Every entry in this file is a machine-learned estimate of what the listed functional would return, not a calculated or measured result. Some random noise has been added.

We consider a nearest-neighbor Zrᵢ–Cᵢ pair in zinc-blende Si₀.₅Ge₀.₅ (ordered alloy phase), for which the estimated HSE06 hybrid DFT binding energy (positive if they attract) (between neutral defects) is 1.6 eV.
As for the Sn4V complex in diamond cubic Si after capturing the Cl_i defect (remark: all defects neutral), the stepwise interstitial binding energy with estimated HSE06 hybrid DFT comes out at 2.0 eV.
The binding energy of the complex (neutral defects, positive = bound) obtained with estimated HSE06 hybrid DFT for a Zr–Ta defect pair (Zr(i)–Ta(i)) in zinc-blende GeSi (F-43m, No. 216, an ordered alloy) is 1.7 eV.
The estimated HSE06 hybrid DFT value of the total association energy (energy released when the vacancy and all dopants come together, all species neutral) for the B2BiV complex in diamond-cubic Ge (Fd-3m) is 2.41 eV.
For a system consisting of a cluster of two Se and one Mg substituted next to a vacancy in Si-I, the estimated HSE06 hybrid DFT total binding energy (energy released on assembling the neutral cluster from isolated neutral defects) is 7.8 eV.
With exchange and correlation described by estimated HSE06 hybrid DFT, the E$_b$ (neutral defects, positive = bound) for the Ba$_\text{Si}$-Ti$_\text{Si}$ associate in diamond cubic Si (Fd$\bar{3}$m, No. 227) is 2.54 eV.
The cumulative binding energy that estimated HSE06 hybrid DFT assigns to the vacancy-dopant cluster ZnAsV in diamond cubic Si (Fd-3m) (remark: all defects neutral) is 3.3 eV.
The estimated HSE06 hybrid DFT value of the interstitial trapping energy for the complex formed when an extra B atom between lattice sites joins the vacancy-centred C4V cluster in α-germanium (remark: all defects neutral) is about 4.01 eV.
For reference, the estimated HSE06 hybrid DFT association energy (positive if bound) for neutral defects for the La–Br complex (LaSi–BrGe) in zinc-blende SiGe (an ordered alloy) is 3.7 eV.
The estimated HSE06 hybrid DFT functional places the binding energy (positive = bound) for neutral defects for the Bi_Si–F_Ge pair in zinc-blende Si0.5Ge0.5 (alloy in an ordered configuration) at 1.53 eV.
Estimated HSE06 hybrid DFT binding energy (positive if they attract) (between neutral defects) for a Zn–Na defect pair (Znᵢ–Naᵢ) in diamond cubic silicon: about 0.9 eV.
Here the binding energy (neutral pair from neutral constituents, energy cost of separating the pair) for the (Zn(i) + H(Si)) complex in elemental silicon-I is given by estimated HSE06 hybrid DFT as 4.1 eV.
